Estimates, from a fitted model

# ML-estimated work function [electronvolts]; ML-estimated average atomic volume [Å³ per atom]; ML-estimated formation enthalpy [eV/atom]
RbEuBr$_3$ 3.51 38.2 -2.3
ScSe$_2$ 5.04 22.7 -1.5
HgH4C2IN5 5.18 14.10 0.09
CuZnO$_2$ 5.97 10.76 -1.3
InGaTe$_3$ (Cc) 4.81 33.1 -0.49
CH₅N₂AsBr₃ 5.13 16.43 -0.27
GaCuP$_2$Se$_6$ 5.36 23.0 -0.33
SnRh$_3$ 4.81 15.06 -0.33